Machine-learned estimates follow: all values approximate what the named method would give, and none is a calculation or measurement. Some random noise has been added.

This section concerns substitutional Bi on the O site next to a single Y atom replacing Sn in litharge-type SnO, whose neutral-pair binding energy in ML-estimated HSE06 is about -0.2 eV.
Here the impurity-modified work of separation for Cu(111)/Nb-ended NbB2(0001) (aluminium diboride structure) with P at an areal density of 4.0 nm^-2 between film and substrate (remark: this method has passed no lab check, and failed one on pairs that react) is given by ML-estimated r2SCAN+rVV10 as 2.8 J/m².
Estimated binding energy (energy released when two neutral defects form a neutral pair) for the first-neighbour pair formed by one Br atom in place of a host Se atom and a single Se vacancy in ZnSe (ML-estimated HSE06): about 0.7 eV.
As for a pair of adjacent defects in germanium comprising Co on a host lattice site and W at a site normally held by Ge, the binding energy (energy released when two neutral defects form a neutral pair) with ML-estimated HSE06 comes out at 1.3 eV.
The predicted neutral-pair binding energy for the first-neighbour pair formed by the Ta interstitial and a single Na atom replacing Ge in Ge, using ML-estimated HSE06, is 2.37 eV.
Going by ML-estimated HSE06, the attachment energy (one extra neutral interstitial joining a neutral cluster, positive if bound) for Mn at an interstitial site held at a single PV defect in Ge should be about 3.9 eV.
With the ML-estimated r2SCAN functional, the work of separation (relaxed separated slabs minus the joined interface, per unit area, with the impurity on its preferred side) for Re(0001) on wurtzite-type ZnO(10-10) with O at an areal density of 13.9 nm^-2 where the two meet (remark: not checked against measurements) works out to about 0.4 J/m2.
Q: What is the ML-estimated HSE06 neutral-pair binding energy for an empty Sr lattice site as a nearest neighbour of Sb on the Sr sublattice in SrTiO3? A: about 2.9 eV.
For the interstitial-to-cluster binding energy for the In2V cluster in silicon after capturing interstitial Ta (remark: all defects neutral), the ML-estimated HSE06 value is 1.59 eV.
